{"formula": "orthorhombic Ca2ZnGaO5", "sg": "Ima2, No. 46", "xc": "ML-r2SCAN+U", "formation enthalpy [eV atom⁻¹]": -2.38}
{"formula": "triclinic Pb15WS48", "sg": "P1, No. 1", "xc": "ML-r2SCAN meta-GGA", "formation enthalpy [eV atom⁻¹]": -0.24}